At the ML model of a dielectric-dependent hybrid + spin-orbit coupling level, the SrZr<sub>x</sub>Ti<sub>1−x</sub>O<sub>3</sub> (x = 0.75)/Ba<sub>x</sub>Pb<sub>1−x</sub>HfO<sub>3</sub> (x = 0.5) heterojunction, (001) orientation, at the in-plane lattice constant of AgNbO<sub>3</sub> (remark: this method failed a lab check) shows a band offset CBM(Ba<sub>0.5</sub>Pb<sub>0.5</sub>HfO<sub>3</sub>) − CBM(SrZr<sub>0.75</sub>Ti<sub>0.25</sub>O<sub>3</sub>) of -0.05 eV. According to an ML model of a dielectric-dependent hybrid + spin-orbit coupling, the BiSc0.25Al0.75O3/BaTi0.5Sn0.5O3 heterojunction, (001) orientation, at the in-plane lattice constant of NdGaO3 (remark: this method failed a lab check) has a band offset CBM(BaSn<sub>0.5</sub>Ti<sub>0.5</sub>O<sub>3</sub>) − CBM(BiAl<sub>0.75</sub>Sc<sub>0.25</sub>O<sub>3</sub>) of 0.93 eV. According to an ML model of a dielectric-dependent hybrid + spin-orbit coupling, the SrHfO<sub>3</sub>/CaHfO<sub>3</sub> heterojunction, (001) orientation, at the in-plane lattice constant of KTa<sub>0.5</sub>Nb<sub>0.5</sub>O<sub>3</sub> (remark: this method failed a lab check) has a band offset CBM(CaHfO<sub>3</sub>) − CBM(SrHfO<sub>3</sub>) of 0.40 eV. At the ML model of a dielectric-dependent hybrid + spin-orbit coupling level, YScO3/CaSnO3 on Sr0.5Pb0.5SnO3(001) (remark: this method failed a lab check) shows a band offset CBM(CaSnO<sub>3</sub>) − CBM(YScO<sub>3</sub>) of -2.65 eV. At the ML model of a dielectric-dependent hybrid + spin-orbit coupling level, SrSnO3/Na0.5Ag0.5TaO3 on KTaO3(001) (remark: this method failed a lab check) shows a band offset CBM(Na<sub>0.5</sub>Ag<sub>0.5</sub>TaO<sub>3</sub>) − CBM(SrSnO<sub>3</sub>) of 0.02 eV. According to an ML model of a dielectric-dependent hybrid + spin-orbit coupling, the Sr<sub>x</sub>Pb<sub>1−x</sub>ZrO<sub>3</sub> (x = 0.5)/KNbO<sub>3</sub> heterojunction, (001) orientation, at the in-plane lattice constant of GdScO<sub>3</sub> (remark: this method failed a lab check) has a band offset CBM(KNbO<sub>3</sub>) − CBM(Sr<sub>0.5</sub>Pb<sub>0.5</sub>ZrO<sub>3</sub>) of -2.12 eV. At the ML model of a dielectric-dependent hybrid + spin-orbit coupling level, the β-(In<sub>x</sub>Ga<sub>1−x</sub>)<sub>2</sub>O<sub>3</sub> (x = 0.125)/β-(Al<sub>x</sub>In<sub>1−x</sub>)<sub>2</sub>O<sub>3</sub> (x = 0.75) heterojunction, (−201) orientation, at the in-plane lattice constant of β-Al<sub>1.25</sub>Ga<sub>0.75</sub>O<sub>3</sub> (remark: this method failed a lab check) shows a band offset CBM(β-Al<sub>1.5</sub>In<sub>0.5</sub>O<sub>3</sub>) − CBM(β-In<sub>0.25</sub>Ga<sub>1.75</sub>O<sub>3</sub>) of 1.04 eV. At the ML model of a dielectric-dependent hybrid + spin-orbit coupling level, the YScO<sub>3</sub>/KTa<sub>x</sub>Nb<sub>1−x</sub>O<sub>3</sub> (x = 0.5) heterojunction, (001) orientation, at the in-plane lattice constant of LaGa<sub>0.25</sub>Sc<sub>0.75</sub>O<sub>3</sub> (remark: this method failed a lab check) shows a band offset CBM(KTa<sub>0.5</sub>Nb<sub>0.5</sub>O<sub>3</sub>) − CBM(YScO<sub>3</sub>) of -3.14 eV. According to an ML model of a dielectric-dependent hybrid + spin-orbit coupling, the PbTiO<sub>3</sub>/YScO<sub>3</sub> heterojunction, (001) orientation, at the in-plane lattice constant of SrHfO<sub>3</sub> (remark: this method failed a lab check) has a band offset CBM(YScO<sub>3</sub>) − CBM(PbTiO<sub>3</sub>) of 3.03 eV. According to an ML model of a dielectric-dependent hybrid + spin-orbit coupling, β-Al0.25In0.5Ga1.25O3/β-Al0.75Ga1.25O3 on β-Al1.25In0.25Ga0.5O3(010) (remark: this method failed a lab check) has a band offset CBM(β-Al<sub>0.75</sub>Ga<sub>1.25</sub>O<sub>3</sub>) − CBM(β-Al<sub>0.25</sub>In<sub>0.5</sub>Ga<sub>1.25</sub>O<sub>3</sub>) of 1.16 eV. At the ML model of a dielectric-dependent hybrid + spin-orbit coupling level, the La<sub>0.5</sub>Y<sub>0.5</sub>Sc<sub>0.25</sub>In<sub>0.75</sub>O<sub>3</sub>/Sr<sub>x</sub>Pb<sub>1−x</sub>SnO<sub>3</sub> (x = 0.5) heterojunction, (001) orientation, at the in-plane lattice constant of KTa<sub>0.25</sub>Sb<sub>0.75</sub>O<sub>3</sub> (remark: this method failed a lab check) shows a band offset CBM(Sr<sub>0.5</sub>Pb<sub>0.5</sub>SnO<sub>3</sub>) − CBM(La<sub>0.5</sub>Y<sub>0.5</sub>Sc<sub>0.25</sub>In<sub>0.75</sub>O<sub>3</sub>) of -1.73 eV. At the ML model of a dielectric-dependent hybrid + spin-orbit coupling level, the β-Al<sub>2</sub>O<sub>3</sub>/β-Al<sub>0.25</sub>In<sub>0.5</sub>Ga<sub>1.25</sub>O<sub>3</sub> heterojunction, (001) orientation, at the in-plane lattice constant of β-Ga<sub>2</sub>O<sub>3</sub> (remark: this method failed a lab check) shows a band offset CBM(β-Al<sub>0.25</sub>In<sub>0.5</sub>Ga<sub>1.25</sub>O<sub>3</sub>) − CBM(β-Al<sub>2</sub>O<sub>3</sub>) of -1.97 eV. At the ML model of a dielectric-dependent hybrid + spin-orbit coupling level, β-Al1.25Ga0.75O3/β-Al0.5Ga1.5O3 on β-AlGaO3(010) (remark: this method failed a lab check) shows a band offset CBM(β-Al<sub>0.5</sub>Ga<sub>1.5</sub>O<sub>3</sub>) − CBM(β-Al<sub>1.25</sub>Ga<sub>0.75</sub>O<sub>3</sub>) of -0.86 eV. According to an ML model of a dielectric-dependent hybrid + spin-orbit coupling, CaZrO3/Y0.5Bi0.5Sc0.25Lu0.75O3 on KTaO3(001) (remark: this method failed a lab check) has a band offset CBM(Y<sub>0.5</sub>Bi<sub>0.5</sub>Sc<sub>0.25</sub>Lu<sub>0.75</sub>O<sub>3</sub>) − CBM(CaZrO<sub>3</sub>) of -0.38 eV. According to an ML model of a dielectric-dependent hybrid + spin-orbit coupling, the SrHf<sub>x</sub>Sn<sub>1−x</sub>O<sub>3</sub> (x = 0.5)/PbHfO<sub>3</sub> heterojunction, (001) orientation, at the in-plane lattice constant of PbSnO<sub>3</sub> (remark: this method failed a lab check) has a band offset CBM(PbHfO<sub>3</sub>) − CBM(SrHf<sub>0.5</sub>Sn<sub>0.5</sub>O<sub>3</sub>) of -1.86 eV. At the ML model of a dielectric-dependent hybrid + spin-orbit coupling level, the Ba<sub>0.5</sub>Pb<sub>0.5</sub>Hf<sub>0.75</sub>Sn<sub>0.25</sub>O<sub>3</sub>/KTaO<sub>3</sub> heterojunction, (001) orientation, at the in-plane lattice constant of Sr<sub>0.5</sub>Ca<sub>0.5</sub>HfO<sub>3</sub> (remark: this method failed a lab check) shows a band offset CBM(KTaO<sub>3</sub>) − CBM(Ba<sub>0.5</sub>Pb<sub>0.5</sub>Hf<sub>0.75</sub>Sn<sub>0.25</sub>O<sub>3</sub>) of -1.06 eV. According to an ML model of a dielectric-dependent hybrid + spin-orbit coupling, the PbZr<sub>x</sub>Hf<sub>1−x</sub>O<sub>3</sub> (x = 0.5)/BaHf<sub>x</sub>Sn<sub>1−x</sub>O<sub>3</sub> (x = 0.75) heterojunction, (001) orientation, at the in-plane lattice constant of LaLuO<sub>3</sub> (remark: this method failed a lab check) has a band offset CBM(BaHf<sub>0.75</sub>Sn<sub>0.25</sub>O<sub>3</sub>) − CBM(PbZr<sub>0.5</sub>Hf<sub>0.5</sub>O<sub>3</sub>) of 1.69 eV. At the ML model of a dielectric-dependent hybrid + spin-orbit coupling level, BaHf0.75Ti0.25O3/Sr0.5Pb0.5HfO3 on BaZrO3(001) (remark: this method failed a lab check) shows a band offset CBM(Sr<sub>0.5</sub>Pb<sub>0.5</sub>HfO<sub>3</sub>) − CBM(BaHf<sub>0.75</sub>Ti<sub>0.25</sub>O<sub>3</sub>) of 0.81 eV. At the ML model of a dielectric-dependent hybrid + spin-orbit coupling level, PbZr0.25Ge0.75O3/LaScO3 on Ba0.5Sr0.5TiO3(001) (remark: this method failed a lab check) shows a band offset CBM(LaScO<sub>3</sub>) − CBM(PbZr<sub>0.25</sub>Ge<sub>0.75</sub>O<sub>3</sub>) of 2.41 eV. At the ML model of a dielectric-dependent hybrid + spin-orbit coupling level, the SrHfO<sub>3</sub>/SrSnO<sub>3</sub> heterojunction, (001) orientation, at the in-plane lattice constant of SrSnO<sub>3</sub> (remark: this method failed a lab check) shows a band offset CBM(SrSnO<sub>3</sub>) − CBM(SrHfO<sub>3</sub>) of -2.30 eV. At the ML model of a dielectric-dependent hybrid + spin-orbit coupling level, the β-Al<sub>1.25</sub>In<sub>0.5</sub>Ga<sub>0.25</sub>O<sub>3</sub>/β-Ga<sub>2</sub>O<sub>3</sub> heterojunction, (001) orientation, at the in-plane lattice constant of β-Al<sub>0.5</sub>Ga<sub>1.5</sub>O<sub>3</sub> (remark: this method failed a lab check) shows a band offset CBM(β-Ga<sub>2</sub>O<sub>3</sub>) − CBM(β-Al<sub>1.25</sub>In<sub>0.5</sub>Ga<sub>0.25</sub>O<sub>3</sub>) of -0.39 eV. At the ML model of a dielectric-dependent hybrid + spin-orbit coupling level, the CaHfO<sub>3</sub>/LaAl<sub>x</sub>Sc<sub>1−x</sub>O<sub>3</sub> (x = 0.75) heterojunction, (001) orientation, at the in-plane lattice constant of BaSnO<sub>3</sub> (remark: this method failed a lab check) shows a band offset CBM(LaAl<sub>0.75</sub>Sc<sub>0.25</sub>O<sub>3</sub>) − CBM(CaHfO<sub>3</sub>) of -0.30 eV. According to an ML model of a dielectric-dependent hybrid + spin-orbit coupling, the BiSc0.75Al0.25O3/PbTi0.5Hf0.5O3 heterojunction, (001) orientation, at the in-plane lattice constant of NdGaO3 (remark: this method failed a lab check) has a band offset CBM(PbHf<sub>0.5</sub>Ti<sub>0.5</sub>O<sub>3</sub>) − CBM(BiAl<sub>0.25</sub>Sc<sub>0.75</sub>O<sub>3</sub>) of -0.22 eV. According to an ML model of a dielectric-dependent hybrid + spin-orbit coupling, the SrZr<sub>x</sub>Hf<sub>1−x</sub>O<sub>3</sub> (x = 0.25)/Ca<sub>x</sub>Pb<sub>1−x</sub>HfO<sub>3</sub> (x = 0.5) heterojunction, (001) orientation, at the in-plane lattice constant of BaSn<sub>0.5</sub>Ge<sub>0.5</sub>O<sub>3</sub> (remark: this method failed a lab check) has a band offset CBM(Ca<sub>0.5</sub>Pb<sub>0.5</sub>HfO<sub>3</sub>) − CBM(SrZr<sub>0.25</sub>Hf<sub>0.75</sub>O<sub>3</sub>) of -0.30 eV.